Within ML-r²SCAN, HfNiRhAg (Pmmm) is found to have an ε″ (interband, 1 eV) of 14.2. Rh9IrPd2 (P4/mmm) was studied in ML-r²SCAN, where its ε″ (interband, 1 eV) equals 72. Ba4Fe5Cu6Mo (R-3) was studied in ML-r²SCAN, where its ε″ (interband, 1 eV) equals 28.8. Sc5Ni6Ag (P6222) was studied in ML-r²SCAN, where its ε″ (interband, 1 eV) equals 31.5. GaNb3 (P4/mmm) was studied in ML-r²SCAN, where its ε″ (interband, 1 eV) equals 46.6. PdFe3Ga2 (Pmc21) was studied in ML-r²SCAN, where its ε″ (interband, 1 eV) equals 39.0. Nb3HW6Br2 (P-3m1) was studied in ML-r²SCAN, where its ε″ (interband, 1 eV) equals 25.6. Rb2Ag3 (Immm) was studied in ML-r²SCAN, where its ε″ (interband, 1 eV) equals 12.1. Within ML-r²SCAN, Sc2IrPt (P4/mmm) is found to have an ε″ (interband, 1 eV) of 27.7. Ca2AlSeAs (P21/m) was studied in ML-r2SCAN+rVV10, where its ε″ (interband, 1 eV) equals 5.52. Within ML-r²SCAN, Zr4AuIr (I422) is found to have an ε″ (interband, 1 eV) of 52.5. Within ML-r²SCAN, Sr2IrAuN (Cmcm) is found to have an ε″ (interband, 1 eV) of 12.1. MoReGe3As (Cm) was studied in ML-r²SCAN, where its ε″ (interband, 1 eV) equals 10.5. Ta5Al3C (P63/mcm) was studied in ML-r²SCAN, where its ε″ (interband, 1 eV) equals 35.4. InGa3Al6 (Cmc21) was studied in ML-r²SCAN, where its ε″ (interband, 1 eV) equals 104. Within ML-r²SCAN, Y4Se3Te2 (C2/m) is found to have an ε″ (interband, 1 eV) of 7.4. Within ML-r²SCAN, Ba9Al4Zn8Pt12 (P-3m1) is found to have an ε″ (interband, 1 eV) of 27.8. Ta2Sn (Fmmm) was studied in ML-r²SCAN, where its ε″ (interband, 1 eV) equals 27.8. Within ML-r²SCAN, Mn2VCr10Mo2Ir (Fdd2) is found to have an ε″ (interband, 1 eV) of 46.5. Hf4Rh5Zn (P4/mmm) was studied in ML-r²SCAN, where its ε″ (interband, 1 eV) equals 25.0. Within ML-r²SCAN, MnZnCu4Au4 (C2/m) is found to have an ε″ (interband, 1 eV) of 28.2. Within ML-r²SCAN, Ho3NiAl3Sn2 (P-62m) is found to have an ε″ (interband, 1 eV) of 17.7. Within ML-r²SCAN, Rh3Zn2Sn (P-3m1) is found to have an ε″ (interband, 1 eV) of 21.8. Ca3AuGa3Sn2 (P-62m) was studied in ML-r²SCAN, where its ε″ (interband, 1 eV) equals 30.7.